Neural-network predictions for possibly hypothetical materials (not calculations)

Formula  Symmetry  System  Functional  Remark  Result
RbNaHfCl6  Pmc21  -  ML-r2SCAN+rVV10  without LO-TO splitting  highest optical phonon frequency at Γ 332 cm^-1
Ag2CdGeSe4  I-42m  Cr at the Cd position (Cr_Cd)  ML-r2SCAN+rVV10 with HSE06 band edges  further charges may be stable  charge-state transition level (0/+1) referenced to the VBM 0.29 eV
MnZnTe2  Pna21  H in an interstitial position (H_i)  an ML model of the study of a defect (r2SCAN, against HSE06's band edges)  further charges may be stable  ΔHf of the defect at EF = E_VBM + Eg/2 in its most favorable growth limit 1.64 eV
GaBiO3  R3c  temperature: 300  ML-r2SCAN  -  isotropic average of the lattice thermal conductivity tensor at 300 K without isotopic disorder (phonon Boltzmann equation, r2SCAN meta-GGA) 3.7 W/mK
YPt3Ge  P4mm  (111) surface  ML-RPBE  -  adsorption energy of atomic oxygen at the GGA-RPBE level 0.26 eV
SbO(AsO4)  P212121  Ge on As's site, in the growth that favours it most  ML-r2SCAN with HSE06 band edges  further charges may be stable  formation energy for EF in the middle of the band gap 1.72 eV
Zn2CdTeSe2  Cmc21  (0 1 0) surface plane, from the bulk band edges  ML-r2SCAN+rVV10  -  ionization potential (IP) 5.74 eV
film of SrGe on 6H-SiC(0001)  -  -  ML-r2SCAN with HSE06 band edges  this method failed a lab check  ΦBn 0.51 eV
KTaxNb1−xO3 (x = 0.25)/SrxPb1−xSnO3 (x = 0.5) heterostructure, strained to La0.5Bi0.5InO3 (001)  -  -  an ML model of a dielectric-dependent hybrid+SOC  this method failed a lab check  barrier height for electrons going from KTa0.25Nb0.75O3 to Sr0.5Pb0.5SnO3 0.55 eV
Pm-3n V3Sb(100)/I-42d CuInTe2(001) interface  -  -  ML-r2SCAN+rVV10  this method failed a lab check  W_sep 2.30 J/m²
ML MoSi2N4/HfN(100)  -  -  ML-r2SCAN+rVV10 with HSE06 band edges  this method failed a lab check  ΦBn -0.15 eV
Ag2CdSnSe2S2  C2  -  ML-G0W0 with spin-orbit coupling  -  estimated electronic band gap 0.97 eV
film of TaAl3 on GaN(0001)  -  -  ML-r2SCAN  -  interfacial energy per unit area (γ_int) -0.42 J/m²
bilayer PdS3  -  -  ML-r2SCAN+rVV10  this method failed a lab check  work of separation W_sep 0.373 J/m²
Ag(001) coating on X1 oxyorthosilicate-structured La2SiO5(100)  -  -  ML-r2SCAN+rVV10 with HSE06 band edges  -  ΦBn 2.88 eV
MgZrIrIn  F-43m  Pm at the In position (Pm_In), in the growth that favours it most  ML-r2SCAN with HSE06 band edges  further charges may be stable  formation energy for EF in the middle of the band gap 1.20 eV